| Crystal | Space group | System | Theory | Remark | (+1/0) thermodynamic transition level above the valence band edge [eV] |
|---|---|---|---|---|---|
| NiO3SrZn | P2_1/m | V_O center | ML-r2SCAN with HSE06 band edges | further charges may be stable | 2.0 |
| LuH19C19NO13 | P1 | interstitial O | ML-hybrid DFT (HSE06) | further charges may be stable | 0.8 |
| Al2Ca3N4 | C2/c | O_N center | ML-hybrid DFT (HSE06) | further charges may be stable | 3.7 |
| Bi3Cu4Pt4S12Sb | P2_12_12_1 | Cu_i center | ML-DD-RSH-CAM | further charges may be stable | 1.3 |
| YAgSe2 | P212121 | N on Se's site | ML-r2SCAN with HSE06 band edges | further charges may be stable | 0.0 |
| Cd3IrO6 | P21/c | interstitial O | ML-r2SCAN with HSE06 band edges | further charges may be stable | 0.9 |
| As3GeNTe7 | P312 | I_Te center | ML-hybrid DFT (HSE06) | further charges may be stable | 0.6 |
| Ba2Bi2O7 | Imma | Li on Ba's site | ML-r2SCAN with HSE06 band edges | further charges may be stable | 0.6 |
| FK5O13Si4Y2 | P2_1/m | S_F center | ML-hybrid DFT (HSE06) | further charges may be stable | 0.6 |
| InNa2Se4Y | P2/c | Na_Y center | ML-hybrid DFT (HSE06) | further charges may be stable | 0.3 |
| Ba5Cl6O4Si | C2/c | V_O center | ML-r2SCAN with HSE06 band edges | further charges may be stable | 3.5 |
| alpha-cuprous aluminum chloride | - | Mg_Al center | ML-DD-RSH-CAM | further charges may be stable | 1.8 |
| CsGdO2 | R-3m | V_O center | ML-hybrid DFT (HSE06) | further charges may be stable | 4.0 |
| N2WZn | P6_3/mmc | H_i center | ML-DD-RSH-CAM | further charges may be stable | 0.9 |
| Cu3Te3Y | Pnnm | Cu_Te center | ML-r2SCAN with HSE06 band edges | further charges may be stable | 0.4 |
| germanium carbide (GeC) | R3m | V_C center | ML-r2SCAN with HSE06 band edges | further charges may be stable | 1.3 |